According to ML-HSE06 + SOC, Si0.875Sn0.125/Si0.78125Ge0.21875 on Si0.53125Ge0.46875(001) (remark: this method failed a lab check) has a valence band offset (first layer relative to the second layer) of 0.15 eV.

At the ML-HSE06 + SOC level, the Pt1−xGex (x = 0.8125)/germanium interface, coherently strained to (001)-oriented Si0.5Ge0.5 (remark: this method failed a lab check) shows a valence band offset (first layer relative to the second layer) of -0.05 eV.

At the ML-HSE06 + SOC level, GaAs0.375Sb0.625/ZnS0.4375Te0.5625 on In0.28Al0.72As(001) (remark: this method failed a lab check) shows a valence band offset (first layer relative to the second layer) of 1.04 eV.

According to ML-HSE06 + SOC, the Si1−xGex (x = 0.3125)/Si1−xGex (x = 0.46875) interface, coherently strained to (001)-oriented Si0.25Ge0.75 (remark: this method failed a lab check) has a valence band offset (first layer relative to the second layer) of -0.07 eV.